a Ba(110)/bismite-type Bi₂O₃(010) stack was studied in ML-r2SCAN+rVV10 with HSE06 band edges, where its φBn equals 0.6 eV.